## ZrRh2 (Fd-3m, cubic)
ML-DFT (r2SCAN) results
v_l: 5.70 km s⁻¹

## IrMo2Te2S4 (Pc)
ML-r²SCAN+rVV10 results
v_l: 3.58 km s⁻¹

## Zr4MnCu (Cmmm, orthorhombic)
ML-DFT (r2SCAN) results
v_l: 4.68 km s⁻¹

## Gd2ReC2 (Pnma, orthorhombic)
ML-DFT (r2SCAN) results
v_l: 4.60 km s⁻¹

## BaAg2SnS4 (I222, orthorhombic)
ML-DFT (r2SCAN) results
v_l: 3.53 km s⁻¹

## NbTcAs (Pnma, orthorhombic)
ML-DFT (r2SCAN) results
v_l: 5.98 km s⁻¹

## W2C (R-3m, rhombohedral)
ML-DFT (r2SCAN) results
v_l: 5.66 km s⁻¹

## Mn2WF7 (C2)
ML-r²SCAN+U results
v_l: 4.08 km s⁻¹